zirconium aluminum germanide ZrAlGe (Pnma) by ML-r²SCAN (remark: probably metallic, and in good metals electrons carry most of the heat) -> κ_min 1.02 W/m-K
yttrium ytterbium sulfide YYb₃S₆ (P6₃/mmc) by ML-r²SCAN (remark: probably metallic, and in good metals electrons carry most of the heat) -> κ_min 0.587 W/m-K